Estimated by a model fitted to DFT

fcc Pb(100) on a cubic BaO(100) substrate by ML-estimated r2SCAN+rVV10 (remark: this method failed a lab check: work of separation) -> work of separation 0.5 J/m²
fcc Pd(110) on a cubic CoAl(110) substrate by ML-estimated r2SCAN+rVV10 -> work of separation 4.3 J/m²